Machine-learning estimates for materials that may not exist (not simulated directly):

We ran ML-r2SCAN+rVV10 on the (120) surface of In4GeS4 (I-4) and found that its surface energy γ is 0.65 J/m^2. We ran ML-r2SCAN with HSE06 band edges on TiCr2 on a GaN(10-10) substrate (remark: this method failed a lab check) and found that its Schottky barrier height for electrons is 0.69 eV. When K and Sb on each other's sites in K3SbSe3 (P213) (charge: 0) is calculated with ML-r2SCAN+rVV10, the site-exchange energy for two neighboring atoms is 1.36 eV. We ran ML-r2SCAN+rVV10 on the (011) surface of CdGa8O19 (P21/c) and found that its ionisation energy is 6.37 eV. When the (101) surface of Mg4Zn3 (I4/mmm) is calculated with ML-r2SCAN meta-GGA, the workfunction is 3.81 eV. When TlCuTeS3 (Pmn21) is calculated with ML-DD-r2SCANH with spin-orbit coupling, the estimated bandgap is 1.76 eV. We ran ML-r2SCAN meta-GGA on BaV2SiO8 (P-3) and found that its ΔHf is -2.88 eV atom⁻¹. We ran ML-r2SCAN with HSE06 band edges on substitutional Si on the Ga site in FeGa3 (P42/mnm) (under the most favorable growth conditions for the defect) (remark: further charges may be stable) and found that its defect formation energy at mid-gap is 0.10 eV. When anti-bixbyite Mg3As2 is calculated with ML-r2SCAN meta-GGA, the electronic contribution to the dielectric constant from r2SCAN is 7.10. We ran ML-r2SCAN+rVV10 on CaSc2O4(001) (Pnma) on top of Zn3Mo2O9(10-2) (P21/m) (remark: this method failed a lab check) and found that its ideal work of separation is 1.14 J/m^2. When NiSnO3 (P-31m) is calculated with ML-DFT (PBEsol), the ΔHf is -1.36 eV atom⁻¹. When single-layer InSe contacted by Td-MoTe2 is calculated with ML-r2SCAN+rVV10 with HSE06 band edges (remark: this method failed a lab check), the Schottky barrier height for electrons is 0.73 eV. When CsCaI3 (Cmcm) is calculated with ML-r2SCAN+rVV10, the hole mass is 1.68 m₀. When substitutional O on the N site in BaSi7N10 (Pc) is calculated with ML-HSE06 hybrid DFT (remark: further charges may be stable), the (0/−) defect level above the top of the valence band is 4.42 eV. When TlZnI3 (P1) is calculated with ML-r2SCAN+rVV10 (remark: without LO-TO splitting), the ω_max(Γ) is 201 cm^-1. We ran ML-r2SCAN meta-GGA on NaCd14In (Amm2) and found that its bare plasma frequency ωpl is 6.21 eV.